Estimated by a model fitted to DFT

1. cubic CuI (110) on top of BaTiF6 (11-20): ML-r²SCAN+rVV10 W_sep 0.18 J/m2
2. CuTe (001) on top of Er2O2Se (0001): ML-r²SCAN+rVV10 (remark: this method failed a lab check: work of separation) W_sep 0.3 J/m2